Surrogate-model predictions

Sc migration by the vacancy mechanism in SiC (space group P63mc) (4H, on C's site, paired with a vacancy of C, charge +3) was studied in ML-DFT (r2SCAN), where its migration barrier equals 5.02 eV.